These calculated values have been blurred a little, so none is exact

Compound, Symmetry, System, Method, Remark, Result
polar orthorhombic hafnium oxide, Pca2₁, "migration of the Ni interstitial, charge state 0", approximate r2SCAN meta-GGA, -, migration energy barrier along the [0 0 1] direction 0.67 eV
Nb (niobium), -, Nb-vacancy-assisted migration of Nb-site Zn, approximate r2SCAN meta-GGA, -, 3D migration barrier 0.65 eV
CdTe (cadmium telluride), -, "migration of the O interstitial, charge state -2", approximate r2SCAN meta-GGA, "The lowest form's or the saddle's largest moves, in the smaller cell and then in HSE06, add up to over 0.8 Å, so HSE06's value is less sure", 3D migration barrier 1.49 eV
Si, Fd-3m, "Sb migration by the interstitial mechanism, diamond-cubic, charge +1", approximate r2SCAN meta-GGA, "In r2SCAN a form with the displaced host atom further from the guest, or the host further rearranged, lies up to 0.3 eV below the lowest compact form", 3D migration barrier 1.17 eV
hcp cobalt, P6₃/mmc, Co-vacancy-assisted migration of Co-site In, approximate r2SCAN meta-GGA, -, 3D migration barrier 0.79 eV
rhombohedral lanthanum aluminate, R-3c, "migration of the Mn interstitial, charge state 0, unpaired electrons: 1", approximate r2SCAN meta-GGA, -, migration energy barrier along the [1 2 -1] direction 1.92 eV
fluorite-type calcium fluoride, Fm-3m, "migration of the vanadium interstitial, charge state +3, unpaired electrons: 2", approximate r2SCAN meta-GGA, "r2SCAN's barrier changed by -0.44 eV from the smaller supercell to the larger, so it may not be converged in the cell's size", 3D migration barrier 2.18 eV
cuprite cuprous oxide, Pn-3m, "migration of the P interstitial, charge state +1", approximate r2SCAN meta-GGA, At the highest saddle the closed shell isn't the lowest electronic state, 3D migration barrier 1.48 eV
bulk 2H-molybdenum disulfide, P6₃/mmc, "S-vacancy-assisted migration of S-site N, charge state -1, unpaired electrons: 2", approximate HSE06 hybrid DFT, -, migration barrier in the (0 0 1) plane 3.32 eV
zircon-type hafnium silicate, I4₁/amd, "migration of the Mg interstitial, charge state +2", approximate r2SCAN meta-GGA, -, migration energy barrier along the [0 0 1] direction 0.72 eV
orthorhombic nickel monosilicide, Pnma, Ni-vacancy-assisted migration of Ni-site Co, approximate r2SCAN meta-GGA, -, migration energy barrier along the [0 1 0] direction 2.23 eV
bixbyite scandium oxide, Ia-3, "migration of the H interstitial, charge state +1", approximate HSE06 hybrid DFT, -, 3D migration barrier 0.72 eV
tetragonal tin monoxide, P4/nmm, "migration of the Ge interstitial, charge state +2", approximate r2SCAN meta-GGA, -, migration barrier in the (0 0 1) plane 0.91 eV
zinc-blende ZnS, F-43m, "migration of the He interstitial, charge state 0", approximate HSE06 hybrid DFT, -, 3D migration barrier 0.76 eV
GaSb (gallium antimonide), -, "migration of the N interstitial, charge state 0, unpaired electrons: 1", approximate r2SCAN meta-GGA, "The search reached its limit of time before it had tried every likely hop, so a lower path is likelier than usual; The final single points moved r2SCAN's barrier by +0.23 eV, so it depends on the k-points, or on which electronic state a run finds", 3D migration barrier 0.63 eV
GaP (gallium phosphide), -, "migration of the Mo interstitial, charge state 0", approximate r2SCAN meta-GGA, "If the spin changes on the way, to 4 unpaired electrons, the barrier in r2SCAN could be as low as 1.72 eV; If the spin changes on the way, to 4 unpaired electrons, the barrier in HSE06 could be as low as 1.74 eV; If the spin changes on the way, to 2 unpaired electrons, the barrier in r2SCAN in the smaller cell could be as low as 2.10 eV", 3D migration barrier 2.17 eV
hexagonal lanthanum oxide, P-3m1, "migration of the Ga interstitial, charge state +1", approximate r2SCAN meta-GGA, -, migration barrier in the (0 0 1) plane 1.96 eV
rhombohedral lithium tantalate, R3c, "migration of the Mn interstitial, charge state +3, unpaired electrons: 4", approximate r2SCAN meta-GGA, -, migration barrier in the (0 0 1) plane 1.77 eV
zinc-blende boron nitride, F-43m, "B-vacancy-assisted migration of B-site La, charge state -3", approximate HSE06 hybrid DFT, -, 3D migration barrier 5.3 eV
Ge, Fd-3m, "W migration by the interstitial mechanism, diamond-cubic, charge 0", approximate r2SCAN meta-GGA, "At the highest saddle the closed shell isn't the lowest electronic state; If the spin changes on the way, to 2 unpaired electrons, the barrier in r2SCAN in the smaller cell could be as low as 0.76 eV; If the spin changes on the way, to 4 unpaired electrons, the barrier in r2SCAN in the smaller cell could be as low as 0.84 eV", 3D migration barrier 1.58 eV
bulk 2H-tungsten diselenide, P6₃/mmc, "migration of the H interstitial, charge state +1", approximate HSE06 hybrid DFT, -, migration barrier in the (0 0 1) plane 1.19 eV
BAs, F-43m, "Zr migration by the vacancy mechanism, zinc-blende, on B's site, paired with a vacancy of B, charge -2", approximate r2SCAN meta-GGA, -, 3D migration barrier 3.26 eV
orthorhombic yttrium fluoride, Pnma, "migration of the Co interstitial, charge state +3", approximate r2SCAN meta-GGA, "At the highest saddle the closed shell isn't the lowest electronic state; If the spin changes on the way, to 4 unpaired electrons, the barrier in r2SCAN could be as low as 2.11 eV; If the spin changes on the way, to 4 unpaired electrons, the barrier in HSE06 could be as low as 1.87 eV; If the spin changes on the way, to 2 unpaired electrons, the barrier in r2SCAN in the smaller cell could be as low as 2.62 eV", migration energy barrier along the [0 1 0] direction 2.5 eV
garnet YAG, Ia-3d, "migration of the He interstitial, charge state 0", approximate r2SCAN meta-GGA, -, migration energy barrier along the [1 -1 1] direction 0.57 eV